At the ML-HSE06 with spin–orbit coupling level, GaAs/SiGe (Ge content 3.125%), coherently strained to (001)-oriented GaAs (remark: this method failed a lab check) shows a hole barrier from the first layer into the second of 0.07 eV.

According to ML-r2SCAN+rVV10 with HSE06 band edges, 1L TiS3/Rh (111) (remark: this method failed a lab check) has an electron barrier of 0.21 eV.

According to ML-LDA, the (100) surface of Fe5Si (Immm) has a surface energy of 2.86 J/m².

At the ML-r²SCAN level, GdIrSi (Pm-3m) shows an estimated band gap of 0.00 eV.